Calculated results with some random noise added

Within approximate HSE06, a nearest-neighbor pair of interstitial silicon and a bismuth atom occupying a silicon site in silicon is found to have a transition level for +3/+1 relative to the VBM of 0.09 eV.

A nitrogen atom occupying an oxygen site paired with strontium in place of one hafnium atom in polar orthorhombic HfO2 was studied in approximate HSE06, where its position of the -2/-3 level above the VBM equals 2.53 eV.